Please note that all values here are machine-learned estimates of the indicated method's results, not actual calculations or measurements. Some random noise has been added.

Modelling a single B interstitial located at the Si(001)/Hf (hcp) boundary (remark: an idealized interface) with surrogate r2SCAN, one finds that the bulk-to-interface transfer energy (dopant energy at the best interface site minus that in the semiconductor) is about -4.55 eV.
The short answer is that the surrogate r2SCAN minimum segregation energy (interface minus semiconductor interior, at the most favourable site) for Al occupying one Si site at the interface of RhSn on Si(111) (remark: an idealized interface) is -1.6 eV.
For reference, the surrogate r2SCAN dopant segregation energy (best interface site relative to the semiconductor interior, negative if the interface is preferred) for the As_Si substitutional defect at the interface of Si(001) with an overlayer of amorphous AlO1.29N0.14 (remark: an idealized interface; a learned potential made the glass) is -0.5 eV.
Q: What is the surrogate r2SCAN best-site segregation energy (interface minus semiconductor interior) for a single B interstitial in the interfacial region of YNi/Ge(110) (remark: an idealized interface)? A: -1.66 eV.
Our surrogate r2SCAN estimate of the dopant segregation energy (positive if the dopant prefers the semiconductor interior to every interface site) for In on the Si sublattice at the interface between Cu and Si(110) (remark: an idealized interface) is -1.3 eV.
The entry for one Sb atom in place of a host Si atom at the interface between Ta5Si3 and Si(111) (remark: an idealized interface) records the surrogate r2SCAN minimum segregation energy (interface minus semiconductor interior, at the most favourable site) as -0.15 eV.
Within the surrogate r2SCAN approximation, the dopant segregation energy for substitutional C on the Ge site at the interface of Ge(001) with an overlayer of amorphous TiZrO4 (remark: an idealized interface; a learned potential made the glass) takes the value -1.87 eV.
For the segregation energy (dopant energy at the best interface site minus that inside the semiconductor) for one Zr atom in an interstitial position where Ti5Sn3 meets Si(111) (remark: an idealized interface), the surrogate r2SCAN value is -3.4 eV.
For the segregation energy (minimum dopant energy over interface sites minus its energy within the semiconductor) of interstitial vanadium where V3Sn (relaxed from COD 1540204) meets Si(110) (remark: an idealized interface), surrogate r2SCAN yields -2.71 eV.
The surrogate r2SCAN value of the interface segregation energy (lowest-energy interface site minus semiconductor bulk site) for the PtGe/Si(111) heterointerface hosting the As-on-Si substitution (remark: an idealized interface) is -0.49 eV.
